Machine-learning estimates, not calculations

At the ML-predicted r²SCAN+rVV10 level, a film of hexagonal AuSn(0001) on cubic Th(111) shows a work of separation of 2.94 J/m².